## Cs$_{2}$LiPO$_{4}$ [Cmc2$_{1}$]
ML-DFT-r2SCAN results
largest harvesting figure: 0.07 GPa